Estimates from a network trained on simulations for known or invented materials (not simulated directly):

| Formula | Symmetry | Method | Remark | Result |
|---|---|---|---|---|
| monoclinic AgCs$_{2}$Cl$_{7}$ | C2 | ML-DFT-r2SCAN | - | formation energy -1.20 eV/atom |
| GaMo(AsO4)3 | P21/c | ML-DFT-r2SCAN | - | predicted band-gap energy 2.68 eV |
| P6$_{3}$/mmc Zr(0001) on a P2$_{1}$2$_{1}$2$_{1}$ BaSiO$_{3}$(001) substrate | - | ML-r2SCAN+rVV10 | this method failed a lab check | work of separation 1.05 J/m² |
| Al$_{3}$Sc(111) bonded to LaGaO$_{3}$(100) | - | ML-r2SCAN+rVV10 | this method failed a lab check | work of separation 1.69 J/m² |